Estimates, from a fitted model

Near room temperature, the ML-estimated c-axis lattice constant of Cu2Sn0.6CdGe0.4Se4 (I-42m) is 13.69 angstroms.